Machine-learning estimates, not calculations

crystal, symmetry, system, method, remark, result
sinoite (disilicon dinitride oxide), -, F_O-Ti_Si pair, ML-estimated HSE06, shallow levels aren't counted, (-2/-3) defect level above the top of the valence band 6.35 eV
4H-silicon carbide, P6_3mc, Bi_Si-Ga_Si pair, ML-HSE06, -, binding energy of the complex for Bi_Si′ + Ga_Si′ -> (Bi_Si–Ga_Si)′′ (energy released on pairing) -0.34 eV
monoclinic HZO, Pc, "La_Zr-Sc_Hf pair, atomically ordered alloy", ML-estimated HSE06, shallow levels aren't counted, (+2/+1) defect level below the bottom of the conduction band 5.12 eV
2H-tungsten disulfide, P6_3/mmc, C_S-F_S pair, estimated HSE06, -, binding energy of the complex for neutral pair from neutral constituents (energy released on pairing) 0.96 eV
rhombohedral lithium tantalate, R3c, "Ru diffusing interstitially, 2+ charge state", ML-estimated HSE06, -, migration barrier 2.41 eV
zinc-blende InP, F-43m, vacancy of P next to interstitial O, estimated HSE06, -, binding energy of the complex for Fermi energy at the valence band edge (energy released on pairing) 0.75 eV
diamond cubic Si, Fd-3m, interstitial Co next to interstitial Na, ML-HSE06, shallow levels aren't counted, (+1/0) defect level above the top of the valence band 1.02 eV
sapphire (alumina), -, F_O-Ni_Al pair, ML-predicted HSE06, -, binding energy of the complex for F_O• + Ni_Al• -> (F_O–Ni_Al)•• (energy released on pairing) -0.3 eV
GaP, F-43m, "F migration by the vacancy mechanism, zinc-blende, on P's site, paired with a vacancy of P, charge +3", ML-predicted r2SCAN, -, migration barrier 2.44 eV
monoclinic gallium oxide, -, V_Ga-V_Ga pair, surrogate HSE06, -, binding energy of the complex for V_Ga• + V_Ga• -> (V_Ga–V_Ga)•• (energy released on pairing) 0.78 eV
wurtzite AlN, P63mc, Be on Al's site next to Fe on Al's site, ML-HSE06, -, binding energy of the complex for Be_Al′ + Fe_Al′ -> (Be_Al–Fe_Al)′′ (energy released on pairing) -0.43 eV
ordered zincblende SiGe, F-43m, "Ta diffusing interstitially, 2+ charge state", ML-HSE06, -, migration barrier 2.27 eV
hexagonal lanthanum oxide, P-3m1, "Zr diffusing interstitially, 4+ charge state", surrogate r2SCAN, -, migration barrier 1.79 eV
m-zirconia, -, Se_O-Se_O pair, ML-predicted HSE06, -, binding energy of the complex for neutral pair from neutral constituents (energy released on pairing) 0.37 eV
alpha-quartz silica, P3_221, Li_i-Na_i pair, estimated HSE06, -, binding energy of the complex for Fermi energy at the valence band edge (energy released on pairing) -1.1 eV
cubic yttrium oxide, Ia-3, Hf_Y-Li_i pair, estimated HSE06, -, binding energy of the complex for Hf_Y× + Li_i× -> (Hf_Y–Li_i)× (energy released on pairing) 0.47 eV
rutile germanium dioxide, P4_2/mnm, Br_O-Ca_Ge pair, ML-predicted HSE06, -, binding energy of the complex for Br_O• + Ca_Ge′ -> (Br_O–Ca_Ge)× (energy released on pairing) 1.23 eV
baddeleyite-type hafnium oxide, -, Ag on the Hf site neighboring vanadium in an interstitial position, ML-predicted HSE06, -, binding energy of the complex for Fermi level at the host's own trapped hole's level (energy released on pairing) 0.45 eV
ceria (CeO2), Fm-3m, Be_i-Ni_i pair, ML-HSE06, -, binding energy of the complex for Be_i•• + Ni_i•• -> (Be_i–Ni_i)•••• (energy released on pairing) -0.24 eV
rutile TiO2, P42/mnm, Mg on Ti's site next to interstitial Cl, ML-predicted HSE06, shallow levels aren't counted, (-1/-2) defect level above the top of the valence band 2.18 eV
β-silicon nitride, P6_3/m, S_N-H_i pair, surrogate HSE06, -, binding energy of the complex for S_N• + H_i• -> (S_N–H_i)•• (energy released on pairing) -0.6 eV
wurtzite zinc oxide, -, Sc_Zn-Sn_Zn pair, ML-estimated HSE06, -, binding energy of the complex for Sc_Zn• + Sn_Zn•• -> (Sc_Zn–Sn_Zn)••• (energy released on pairing) -0.84 eV
diamond-cubic Ge, Fd-3m, "interstitial O next to interstitial vanadium (V, which isn't a vacancy)", ML-estimated HSE06, -, binding energy of the complex for O_i× + vanadium_i•• -> (O_i–vanadium_i)•• (energy released on pairing) 0.51 eV
wurtzite beryllium oxide, -, Li_Be-Te_O pair, ML-estimated HSE06, -, binding energy of the complex for Li_Be′ + Te_O× -> (Li_Be–Te_O)′ (energy released on pairing) 0.34 eV